Rough figures, taken from calculations and perturbed at random

When the As_N-F_N pair in wurtzite GaN (space group P63mc) is calculated with approximate HSE06, the binding energy (positive if they attract) (between neutral defects) is 1.09 eV. We ran approximate HSE06 on a H_i interstitial beside a Ge_Y substitution in cubic Y2O3 (space group Ia-3) and found that its position of the 0/-2 level above the VBM is 4.25 eV.